| formula | space group | case | functional | result |
|---|---|---|---|---|
| (011)-oriented FeReB4 surface | Pmma | - | ML-DFT-r2SCAN | E_vac − E_F 4.7 eV |
| Na2B3Br3 | C2/m | - | ML-DFT-r2SCAN | effective mass of a hole (m*_h) 2.1 m₀ |
| Ga3ScO6 | P-1 | Sc_Ga–Ga_Sc double antisite, charge: 0 | ML-DFT-r2SCAN | site-exchange energy for two neighboring atoms 0.4 eV |
| Zn2Cr3O8 | P63mc | neutral point defect Va_O, at the O-rich extreme | ML-r2SCAN+U | formation energy 2.6 eV |